Surrogate-model predictions

| Crystal | Symmetry | Case | Method | Remark | Result |
|---|---|---|---|---|---|
| 4H-SiC | P63mc | Ga_Si-Mn_i pair | ML-HSE06 | - | binding energy (positive if they attract) (Fermi level at the conduction band's bottom) 0.22 eV |
| β-Ga2O3 | - | F interstitial and the Mo-on-Ga substitution side by side | ML-HSE06 | - | neutral binding energy 2.52 eV |
| wurtzite AlN | - | W occupying one Al site as a nearest neighbour of the As-on-N substitution | ML-predicted HSE06 | shallow levels aren't counted | transition level above valence band (+2/+1) 2.48 eV |
| bulk hexagonal BN | - | first-neighbour pair formed by the N-on-B substitution and an empty B lattice site | ML-HSE06 | shallow levels aren't counted | 0/-1 level relative to the VBM 2.67 eV |
| rock-salt MgO | - | Hf in place of one Mg atom paired with Se on the O site | surrogate HSE06 | - | binding energy when E_F lies at the conduction band's bottom 0.56 eV |
| zinc-blende InP | - | cadmium at an indium site next to a fluorine interstitial | ML-HSE06 | shallow levels aren't counted | E_C − ε(0/-2) 0.62 eV |
| litharge-type SnO | - | Zr_Sn substitutional defect immediately neighbouring substitutional Ge on the Sn site | ML-estimated HSE06 | - | binding energy (positive if they attract) (Ge_Sn(0) + Zr_Sn(0) → Ge_Sn–Zr_Sn(0)) 0.03 eV |
| ZnS | F-43m | +3 state of As atom at an interstitial site, zinc-blende | ML-estimated r2SCAN | - | migration energy 1.18 eV |
| Y3Al5O12 | Ia-3d | Sn interstitial in charge state +4, garnet | ML-predicted r2SCAN | - | migration enthalpy 1.64 eV |
| germanium | - | In on Ge's site next to Te on Ge's site | estimated HSE06 | - | association energy for In_Ge(-1) + Te_Ge(+2) → In_Ge–Te_Ge(+1) 0.89 eV |
| ZnTe | - | interstitial vanadium diffusion, charge state +2 | ML-hybrid DFT (HSE06) | - | migration barrier 1.29 eV |
| HfZrO4 | Pc | Ge_Hf substitutional defect immediately neighbouring one Al atom in place of a host Zr atom, an ordered alloy | ML-HSE06 | shallow levels aren't counted | transition level above valence band (0/-1) 1.04 eV |
| α-aluminum oxide | - | complex of Na at an interstitial site and vanadium at an interstitial site | ML-predicted hybrid DFT (HSE06) | - | binding energy (positive if they attract) (Na_i(+1) + vanadium_i(+1) → Na_i–vanadium_i(+2)) -0.08 eV |
| wurtzite GaN | - | N_Ga substitution paired with a C_i interstitial | ML-predicted HSE06 | shallow levels aren't counted | E_C − ε(+1/0) 1.37 eV |
| HfSiO4 | I41/amd | migration of interstitial Sb, zircon-type, charge 0 | ML-estimated HSE06 | - | kinetic barrier to long-range diffusion 0.48 eV |
| A-type La2O3 | - | Na on La's site next to Y on La's site | ML-HSE06 | - | pair binding energy at total charge -2 0.1 eV |
| beta-Si3N4 | - | Sn in place of one Si atom next to an extra, interstitial H atom | surrogate HSE06 | - | binding energy (attraction positive) for Sn_Si(0) + H_i(+1) → Sn_Si–H_i(+1) 0.1 eV |
| diamond cubic Si | - | interstitial F next to interstitial Li | surrogate HSE06 | - | binding energy with pair and constituents neutral 1.57 eV |
| α-quartz SiO2 | P3221 | substitutional Al on the Si sublattice paired with a N_i interstitial | ML-estimated HSE06 | - | binding energy (positive if they attract) (between neutral defects) 3.07 eV |
| InGaZnO4 | P2/m | nearest-neighbour pair of a single Li atom replacing Ga and Sb occupying one Ga site, an ordered alloy | ML-predicted HSE06 | - | binding energy in the neutral charge state 5.76 eV |
| baddeleyite-type HfO2 | - | one N atom in place of a host O atom in the first coordination shell of Re substituting for Hf | surrogate HSE06 | shallow levels aren't counted | (-2/-3) level measured from the valence band maximum 5.47 eV |
| zinc-blende SiGe | F-43m | first-neighbour pair formed by the In-on-Ge substitution and the S-on-Si substitution, an ordered alloy | ML-estimated HSE06 | - | complex binding energy with E_F at the conduction band's bottom 0.66 eV |
| ZnO | P63mc | migration of interstitial indium, wurtzite, charge +3 | surrogate HSE06 | - | hopping barrier for long-range diffusion 1.12 eV |
| rutile SnO2 | - | N_O-Y_Sn pair | ML-HSE06 | shallow levels aren't counted | +1/-1 thermodynamic level (from VBM) 1.44 eV |
| fluorite CaF2 | - | 0 state of diffusing Sn interstitials | ML-estimated r2SCAN | - | diffusion barrier 0.86 eV |
| LiTaO3 | - | mobile interstitial Co carrying total charge +3, rhombohedral | surrogate r2SCAN | - | migration energy 2.25 eV |
| monoclinic ZrO2 | P21/c | Li on Zr's site next to interstitial O | surrogate HSE06 | - | energy gain upon Li_Zr(-3) + O_i(-2) → Li_Zr–O_i(-5) -0.64 eV |
| quartz-type GeO2 | - | Mg on Ge's site next to interstitial Ni | ML-HSE06 | - | binding energy, neutral complex from neutral partners 3.81 eV |
| cuprite Cu2O | - | Br substituting for O adjacent to substitutional Sr on the Cu site | ML-HSE06 | shallow levels aren't counted | position of the +2/0 level above the VBM 0.66 eV |
| bixbyite In2O3 | - | Ca at a site normally held by In immediately neighbouring the Y_In substitutional defect | surrogate HSE06 | - | complex binding energy with E_F at the conduction band's bottom 0.01 eV |
| sinoite (Si2N2O) | - | B at a Si site paired with Sn on the Si site | ML-HSE06 | - | pair binding energy at total charge +1 0.43 eV |
| In0.5Ga0.5As, with In and Ga in alternate (001) planes (the real alloy is mostly random) | - | F(As) diffusing via V(As) with charge +3 | estimated HSE06 | - | energy barrier for diffusion (excluding formation) 2.2 eV |